Surrogate-model predictions

compound  symmetry  system  method  result
monoclinic hafnium oxide  -  N–Co defect pair (N_{O}–Co_{i})  ML-DFT-HSE06  association energy for N_{O}²⁺ + Co_{i}²⁺ → (N_{O}–Co_{i})⁴⁺ (positive means attraction) -0.21 eV
α-Al2O3  R-3c  B on Al's site next to Cl on O's site  estimated DFT-HSE06  association energy for B_{Al}²⁺ + Cl_{O}¹⁺ → (B_{Al}–Cl_{O})³⁺ (positive means attraction) 0.55 eV
quartz (silica)  P3_221  Si–F defect pair (Si_{O}–F_{i})  ML-estimated DFT-HSE06  association energy for Si_{O}²⁺ + F_{i}¹⁺ → (Si_{O}–F_{i})³⁺ (positive means attraction) 4.31 eV
silicon-I  -  Pt–Cl defect pair (Pt_{Si}–Cl_{i})  ML-predicted DFT-HSE06  association energy for Pt_{Si}⁰ + Cl_{i}¹⁺ → (Pt_{Si}–Cl_{i})¹⁺ (positive means attraction) 0.96 eV
wurtzite aluminum nitride  P6_3mc  Nb–Sc defect pair (NbAl–ScAl)  ML-DFT-HSE06  association energy for Nb_{Al}¹⁺ + Sc_{Al}⁰ → (Nb_{Al}–Sc_{Al})¹⁺ (positive means attraction) 0.21 eV